Properties predicted by machine learning (not simulated directly)

We ran ML-r2SCAN on glassy HfScAlO$_x$N$_y$ (Hf:Sc:Al = 71:20:9, O:N = 69:31) (remark: a learned potential made the glass) and found that its low-frequency dielectric constant is 21.8.

When amorphous As9Ga6Se85 is calculated with ML-r2SCAN (remark: a learned potential made the glass), the low-frequency dielectric constant is 9.8.